Neural-network predictions for materials that may not exist.

compound; space group; system; method; formation energy of a pair of neighbouring anti-site defects [eV]
SnO; Fm-3m, No. 225; O and Sn on each other's sites, charge: 0; ML-r²SCAN+rVV10; 4.5
RhRu₂Mo₂Hf₂Sr; P-3m1, No. 164; Rh and Ru on each other's sites, charge: 0; ML-r2SCAN; -0.3
Ni₃Ge₇; Im-3m, No. 229; Ge and Ni on each other's sites, charge: 0; ML-r2SCAN; 1.6
NaMoO3F; P21/m; Mo and O on each other's sites, charge: 0; ML-r²SCAN+rVV10; 8.5